Machine-learning estimates for possibly hypothetical materials (not first-principles results).

Au2(Se2O5)(SeO3)2 [C2/c], F dopant on an O site (F_O); ML-HSE06 hybrid DFT (remark: further charges may be stable); (0/+1) level relative to the valence band maximum 2.03 eV
Si/In0.0625Al0.9375As heterojunction, strained to Si0.875Ge0.125 (001); ML-HSE06 + SOC (remark: this method failed a lab check); valence band lineup (Si measured from In0.0625Al0.9375As) 0.01 eV
Ba2ZrGeW2O12 [Fm-3m], neutral vacant O site (Va_O), O-rich; ML-r2SCAN meta-GGA; defect formation energy 4.71 eV
La3Mg2Co intermetallic [Cmmm]; ML-r2SCAN meta-GGA; formation enthalpy -0.03 eV per atom
potassium tin arsenide (K3SnAs3) [Cm]; ML-r²SCAN+rVV10; predicted energy gap 0.28 eV
thallium silver telluride (TlAg5Te3) [P42/mnm]; ML-r²SCAN+rVV10; effective hole mass 0.50 m_e
Ba on InGaP2(110); ML-r2SCAN meta-GGA; areal energy density of the interface -1.93 J m⁻²
Au3BeZn5 [Imm2]; ML-r2SCAN meta-GGA; predicted energy gap 0.00 eV
titanium tin nitride (Ti2SnN) [P63/mmc], (10-12) slab; ML-DFT (PBEsol); work function 3.63 eV
rubidium thallium telluride (RbTlTe2) [I4/mcm]; ML-r2SCAN meta-GGA; electronic contribution to the dielectric constant from r2SCAN 7.91
Hf4NbN4 [I4/m]; ML-r2SCAN meta-GGA; G 150 GPa
scandium oxide [Ia-3], H at an interstitial site (H_i), optimal growth conditions for forming the defect; ML-r²SCAN with HSE06 band edges (remark: further charges may be stable); formation energy with the Fermi level at midgap 1.04 eV